{"formula": "CaPb2ZnTe2O12", "sg": "P-3, trigonal", "xc": "ML-HSE06", "predicted band gap [eV]": 2.71}
{"formula": "BaTaCoP2", "sg": "I-4m2, tetragonal", "xc": "ML-HSE06", "predicted band gap [eV]": 0.00}
{"formula": "CaTl4Sn2Hg2O9", "sg": "Cm", "xc": "ML-HSE06", "predicted band gap [eV]": 1.97}
{"formula": "ZrGe8Si3Te24", "sg": "C2, monoclinic", "xc": "ML-HSE06", "predicted band gap [eV]": 1.02}
{"formula": "Na2LiGd2BiF12", "sg": "P-1, triclinic", "xc": "ML-HSE06", "predicted band gap [eV]": 7.16}
{"formula": "CuYP2S6", "sg": "C2, monoclinic", "xc": "ML-HSE06", "predicted band gap [eV]": 2.90}
{"formula": "SrCa2O3", "sg": "Pnma", "xc": "ML-DD-r2SCANH with spin-orbit coupling", "predicted band gap [eV]": 6.36}
{"formula": "Li2BaSe2", "sg": "P-3m1, trigonal", "xc": "ML-HSE06", "predicted band gap [eV]": 3.35}
{"formula": "Ra2PtO5(OH)", "sg": "Cm", "xc": "ML-HSE06", "predicted band gap [eV]": 1.14}
{"formula": "Rb2PdBr3F", "sg": "Amm2, orthorhombic", "xc": "ML-HSE06", "predicted band gap [eV]": 2.74}
{"formula": "NH4Au(SCN)2", "sg": "C2/c", "xc": "ML-HSE06", "predicted band gap [eV]": 3.49}
{"formula": "(SF3)(BF4) (trifluorosulfonium tetrafluoroborate)", "sg": "F23, cubic", "xc": "ML-HSE06", "predicted band gap [eV]": 7.55}
{"formula": "TlLaSe2", "sg": "R-3m, rhombohedral", "xc": "ML-HSE06+D3", "predicted band gap [eV]": 2.07}
{"formula": "C10H10ClGdO", "sg": "P21, monoclinic", "xc": "ML-HSE06", "predicted band gap [eV]": 4.43}
{"formula": "Cu2SnP2", "sg": "I4/mmm, tetragonal", "xc": "ML-HSE06", "predicted band gap [eV]": 0.00}
{"formula": "LiCaAlH6", "sg": "Fdd2, orthorhombic", "xc": "ML-DD-r2SCANH", "predicted band gap [eV]": 5.08}
{"formula": "Cr2Rh6Pt", "sg": "C2/m, monoclinic", "xc": "ML-HSE06", "predicted band gap [eV]": 0.00}
{"formula": "C24H30Ca2N2O2", "sg": "Pmc21, orthorhombic", "xc": "ML-HSE06", "predicted band gap [eV]": 4.62}
{"formula": "Mn2FeSn3", "sg": "Cmmm, orthorhombic", "xc": "ML-HSE06", "predicted band gap [eV]": 0.00}
{"formula": "Hf2TiO6", "sg": "P321", "xc": "ML-HSE06", "predicted band gap [eV]": 4.92}
{"formula": "Ga3B3Te4As4Pd2", "sg": "P-4m2, tetragonal", "xc": "ML-GW (G₀W₀@r2SCAN)", "predicted band gap [eV]": 0.57}
{"formula": "Bi2MgCo2O8", "sg": "C2/m, monoclinic", "xc": "ML-HSE06", "predicted band gap [eV]": 0.96}
{"formula": "MgP8N14", "sg": "Cmcm, orthorhombic", "xc": "ML-HSE06", "predicted band gap [eV]": 5.22}
{"formula": "Ba2HgSe3", "sg": "Pnma, orthorhombic", "xc": "ML-HSE06", "predicted band gap [eV]": 1.91}
{"formula": "Na3Li2PuCl9", "sg": "P-3m1", "xc": "ML-HSE06", "predicted band gap [eV]": 2.33}
{"formula": "TmCu2O4", "sg": "I41/a", "xc": "ML-HSE06", "remark": "4f levels left out", "predicted band gap [eV]": 1.83}
{"formula": "Cs2Cr2O7", "sg": "C2/c", "xc": "ML-HSE06", "predicted band gap [eV]": 4.31}
{"formula": "Mg2PdAu6", "sg": "C2/m, monoclinic", "xc": "ML-HSE06", "predicted band gap [eV]": 0.00}
{"formula": "NaSrIn", "sg": "Imm2, orthorhombic", "xc": "ML-HSE06 with spin-orbit coupling", "predicted band gap [eV]": 0.00}
{"formula": "BaSn2Au4O11", "sg": "P2/m, monoclinic", "xc": "ML-HSE06", "predicted band gap [eV]": 2.84}
{"formula": "Rb3Li2TaBiF11", "sg": "P1, triclinic", "xc": "ML-HSE06", "predicted band gap [eV]": 2.04}
{"formula": "BaZr2SnS6", "sg": "P-1, triclinic", "xc": "ML-HSE06", "predicted band gap [eV]": 1.57}